# Neural-network predictions (not first-principles results)

When Ba3Sr2Sb10 in P21/c, #14 is calculated with ML-DFT-r2SCAN (remark: without LO-TO splitting), the highest phonon wavenumber at q = 0 (without LO–TO splitting) is 176 cm-1.
When Ti2Sn3Bi6WO22 in I23, #197 is calculated with ML-r2SCAN+rVV10 (remark: without LO-TO splitting), the highest phonon wavenumber at q = 0 (without LO–TO splitting) is 838 cm-1.
We ran ML-DFT-r2SCAN on NiGaRhO4 in P4122, #91 (remark: without LO-TO splitting) and found that its highest phonon wavenumber at q = 0 (without LO–TO splitting) is 673 cm-1.
When ZrW2 in Fd-3m, #227 is calculated with ML-DFT-r2SCAN (remark: without LO-TO splitting), the highest phonon wavenumber at q = 0 (without LO–TO splitting) is 262 cm-1.
When SrY3Ti2Mo2O13 in Pmn21, #31 is calculated with ML-DFT-r2SCAN (remark: without LO-TO splitting), the highest phonon wavenumber at q = 0 (without LO–TO splitting) is 766 cm-1.
When AgEu3(AsO4)3 in P4/ncc, #130 is calculated with ML-r2SCAN+U (remark: without LO-TO splitting), the highest phonon wavenumber at q = 0 (without LO–TO splitting) is 873 cm-1.
When Zn2ZrSnSi2O10 in P1 is calculated with ML-DFT-r2SCAN (remark: without LO-TO splitting), the highest phonon wavenumber at q = 0 (without LO–TO splitting) is 994 cm-1.
We ran ML-r2SCAN+U on KTl2MoF6 in Fm-3m, #225 (remark: without LO-TO splitting) and found that its highest phonon wavenumber at q = 0 (without LO–TO splitting) is 536 cm-1.